At the ML-r2SCAN meta-GGA level, the Pb2RuGa2Y2O10 (02-21) surface [R3m, No. 160] shows a specific surface energy of 1.10 J/m^2. According to ML-r2SCAN+rVV10, Be4SrBaN4 [P4/nbm, No. 125] has a bulk elastic modulus of 119 GPa. At the ML-r2SCAN meta-GGA level, La2Ge5 [Cmmm, No. 65] shows a shear modulus of 40.3 GPa. According to ML-HSE06 hybrid DFT, MnHf3V2(ClO4)6 [R3] has an estimated E_gap of 2.64 eV. According to ML-r2SCAN+rVV10, monolayer BiOBr on As(01-12) has a Wad (unrelaxed) of 0.27 J/m^2. According to ML-r2SCAN meta-GGA, paired Ge-on-Zr and Zr-on-Ge antisites in Zr3GeC2 [P63/mmc, No. 194] (charge: 0) has an E_f (close antisite pair) of 5.55 eV. According to ML-r2SCAN+rVV10, the Fd-3m LiGa(111)/Fm-3m KCl(100) interface, coincidence cell 2 (remark: this method failed a lab check) has a separation work of 0.33 J/m^2. At the ML-r2SCAN+rVV10 level, C7H6AgN4 [Cmcm, No. 63] (remark: without LO-TO splitting) shows a maximum zone-center phonon frequency (no LO-TO splitting) of 3222 cm^-1. According to ML-BEEF-vdW, Ni2Ge [P63/mmc] has an estimated E_gap of 0.00 eV. According to ML-HSE06+D3, Ga2S3 [Cc, No. 9] has a ΔHf of -0.78 eV per atom. At the ML-r2SCAN+rVV10 level, Pb24H22N8O8Zn [P-1, No. 2] shows an estimated E_gap of 1.44 eV. At the ML-r2SCAN meta-GGA level, the MgTlKSiTe4 (110) surface [I222, No. 23] shows a valence band maximum below the vacuum level of 4.28 eV. At the ML-r2SCAN+rVV10 with HSE06 band edges level, P-4m2 CdZnTe2(100) [zincblende (110)] on P-43m Cu3NbSe4(100) shows a VBM of CdZnTe2 relative to Cu3NbSe4 of 0.19 eV. At the ML-r2SCAN meta-GGA level, a neutral In-site vacancy in BiIn4Ag [C2/m, No. 12] (indium chemical potential at its upper limit) shows a formation energy of 0.31 eV. At the ML-r2SCAN+rVV10 level, the TaN(110) (rock salt structure)–Pd(111) interface (remark: this method failed a lab check) shows an ideal work of separation (W_sep) of 4.41 J/m^2. According to ML-r2SCAN meta-GGA, the Zr3ScSb2 (101) surface [P4/nmm, No. 129] has a r²SCAN ΔE_ads(H) of -1.32 eV. At the ML-r2SCAN+rVV10 level, non-crystalline Se53Te25Ge22 (remark: a learned potential made the glass) shows a modulus of elasticity of 15.4 GPa. According to an ML model of an optimally tuned hybrid with spin-orbit coupling, Be3HgSe4 [Pmn21, No. 31] has an estimated E_gap of 3.10 eV. According to ML-r2SCAN+rVV10, amorphous In13Ge10As3Se74 (remark: a learned potential made the glass) has a modulus of elasticity of 18.4 GPa. At the ML-r2SCAN meta-GGA level, Ni6CuPt5 [Immm] shows an estimated E_gap of 0.00 eV. At the ML-r2SCAN+D4 level, Hf3Al4Se12 [C2/m, No. 12] shows an estimated E_gap of 0.96 eV. According to ML-r2SCAN+rVV10 with HSE06 band edges, a Rh(110) contact to single-layer BiOCl (remark: this method failed a lab check) has a barrier height ΦBn of -0.22 eV. According to ML-r2SCAN+rVV10, non-crystalline La2O3–HfO2–Nb2O5–SrO (21.9 mol% La2O3, 39.7 mol% HfO2, 15.1 mol% Nb2O5, 23.3 mol% SrO) (remark: a learned potential made the glass) has a modulus of elasticity of 87 GPa. According to ML-r2SCAN+rVV10, non-crystalline La0.5Sc0.5O1.27N0.16 (remark: a learned potential made the glass) has an energy of formation from the elements of -3.49 eV per atom. According to ML-r2SCAN+rVV10, non-crystalline Te65Sb27P8 (remark: a learned potential made the glass) has a modulus of elasticity of 21.0 GPa. According to ML-HSE06 hybrid DFT, Mo2SrO7 [Pa-3, No. 205] has an ε_inf of 2.62. At the ML-HSE06 hybrid DFT level, Cu2MnB2O6 [C2/m, No. 12] shows an estimated E_gap of 2.38 eV. According to ML-r2SCAN with HSE06's shift, non-crystalline Ta2O5-Al2O3-SiO2 (molar ratio 74.5:14.2:11.3) (remark: a learned potential made the glass; this method failed a lab check) has an estimated Tauc gap of 4.77 eV. According to ML-r2SCAN+rVV10, the Rh3Ca5 (11-21) surface [P63/mcm, No. 193] has a workfunction of 2.91 eV. According to ML-r2SCAN+rVV10, CeKTe2 [R-3m, No. 166] has a hole effective mass mp* of 13.8 mₑ. At the ML-r2SCAN meta-GGA level, a neutral Fe-site vacancy in Ir2FeSr6O12 [C2/m, No. 12] (iron chemical potential at its upper limit) shows a formation energy of 4.02 eV. According to ML-r2SCAN+U, SrTe10O15 [Cmce, No. 64] has an average electron effective mass of 2.60 mₑ.